However they are worded, all statements below give machine-learned estimates of the named method's results, not calculations or measurements. Some random noise has been added.

The entry for Au substituting for Ga with substitutional F on the O site as its nearest neighbour in Ga2O3 (C2/m) records the estimated HSE06 binding energy (drop in energy from two distant neutral defects to one neutral pair) as 3.5 eV.
Within the estimated HSE06 approximation, the neutral binding energy (referenced to the two isolated neutral defects, positive if pairing is favoured) for the first-neighbour pair formed by one Zn atom in place of a host Hf atom and an extra Pd atom between lattice sites in HfSiO4 takes the value 6.61 eV.
Density functional theory with estimated HSE06 puts the pair binding energy for the Si_N substitutional defect as a nearest neighbour of substitutional Se on the N site in wurtzite AlN (remark: all defects neutral) at 4.1 eV.
Applied to a vacancy on the Se sublattice paired with the Pd_i defect at nearest-neighbour distance in zinc-blende ZnSe, estimated HSE06 gives the neutral-pair binding energy (positive when the pair is more stable than its separate neutral parts) as 2.7 eV.
The estimated HSE06 functional places the binding energy (cost of moving the two defects far apart, all species neutral) for the O_i defect with an interstitial Al atom as its nearest neighbour in HfSiO4 at about 5.5 eV.
The predicted pairing energy (isolated neutral defects minus neutral pair, positive if bound) for interstitial Cr paired with Hf at an interstitial site at nearest-neighbour distance in wurtzite BeO, using estimated HSE06, is 0.19 eV.
